According to ML-r²SCAN, tetragonal ZnCu4AgO8 (#119) (remark: without LO-TO splitting) has a maximum zone-center phonon frequency (no LO-TO splitting) of 622 cm^-1.
According to ML-r²SCAN, orthorhombic Au3PtLa4 (#25) (remark: without LO-TO splitting) has a maximum zone-center phonon frequency (no LO-TO splitting) of 128 cm^-1.
According to ML-r²SCAN, glaserite-type V2ScK3O8 (remark: without LO-TO splitting) has a maximum zone-center phonon frequency (no LO-TO splitting) of 975 cm^-1.
According to ML-r2SCAN+U, ZnVAs2O8 (P21/c) (remark: without LO-TO splitting) has a maximum zone-center phonon frequency (no LO-TO splitting) of 999 cm^-1.
At the ML-r²SCAN level, orthorhombic Mg5CaP4 (#47) (remark: without LO-TO splitting) shows a maximum zone-center phonon frequency (no LO-TO splitting) of 379 cm^-1.
According to ML-r²SCAN, laurionite (lead hydroxychloride) (remark: without LO-TO splitting) has a maximum zone-center phonon frequency (no LO-TO splitting) of 3775 cm^-1.
According to ML-r²SCAN, monoclinic HoSO3Sb (#14) (remark: without LO-TO splitting) has a maximum zone-center phonon frequency (no LO-TO splitting) of 767 cm^-1.
According to ML-r²SCAN, cubic Pa2ZrO7 (#205) (remark: without LO-TO splitting) has a maximum zone-center phonon frequency (no LO-TO splitting) of 730 cm^-1.
According to ML-r²SCAN, monoclinic NbLa2KO6 (#12) (remark: without LO-TO splitting) has a maximum zone-center phonon frequency (no LO-TO splitting) of 778 cm^-1.
According to ML-r²SCAN, orthorhombic Ho4Pr4P3 (#38) (remark: without LO-TO splitting) has a maximum zone-center phonon frequency (no LO-TO splitting) of 252 cm^-1.
At the ML-r²SCAN level, RbLi9CuAsO8 (P4/nmm) (remark: without LO-TO splitting) shows a maximum zone-center phonon frequency (no LO-TO splitting) of 781 cm^-1.
According to ML-r²SCAN, orthorhombic InErTe (#44) (remark: without LO-TO splitting) has a maximum zone-center phonon frequency (no LO-TO splitting) of 153 cm^-1.
At the ML-r²SCAN level, cubic Mn5Lu3O12 (#230) (remark: without LO-TO splitting) shows a maximum zone-center phonon frequency (no LO-TO splitting) of 703 cm^-1.
According to ML-r²SCAN, Pr14Mn14SiS14O23 (I4/mmm) (remark: without LO-TO splitting) has a maximum zone-center phonon frequency (no LO-TO splitting) of 652 cm^-1.
At the ML-r2SCAN0 level, Sr2AgBiO6 (P21/c) (remark: without LO-TO splitting) shows a maximum zone-center phonon frequency (no LO-TO splitting) of 651 cm^-1.
According to ML-r²SCAN, BiGa(BO3)2 (R-3) (remark: without LO-TO splitting) has a maximum zone-center phonon frequency (no LO-TO splitting) of 1241 cm^-1.
According to ML-r2SCAN+rVV10, tetragonal Ni4La2Sr2AtI (#99) (remark: without LO-TO splitting) has a maximum zone-center phonon frequency (no LO-TO splitting) of 212 cm^-1.
At the ML-r2SCAN+rVV10 level, YMgInS4 (P4122) (remark: without LO-TO splitting) shows a maximum zone-center phonon frequency (no LO-TO splitting) of 367 cm^-1.
At the ML-r²SCAN level, monoclinic calcium selenite (#11) (remark: without LO-TO splitting) shows a maximum zone-center phonon frequency (no LO-TO splitting) of 820 cm^-1.
At the ML-r2SCAN+U level, MgMn3O7 (R-3) (remark: without LO-TO splitting) shows a maximum zone-center phonon frequency (no LO-TO splitting) of 707 cm^-1.
According to ML-r²SCAN, monoclinic Pa2CuAgS4 (#14) (remark: without LO-TO splitting) has a maximum zone-center phonon frequency (no LO-TO splitting) of 314 cm^-1.
At the ML-PBEsol+U level, K2OF3 (P-43m) (remark: without LO-TO splitting) shows a maximum zone-center phonon frequency (no LO-TO splitting) of 1002 cm^-1.
At the ML-HSE level, cubic Na3BTi2Nb2O12 (#201) (remark: without LO-TO splitting) shows a maximum zone-center phonon frequency (no LO-TO splitting) of 1118 cm^-1.
According to ML-HSE, tetragonal V6Ho2Ge3O24 (#85) (remark: without LO-TO splitting) has a maximum zone-center phonon frequency (no LO-TO splitting) of 1048 cm^-1.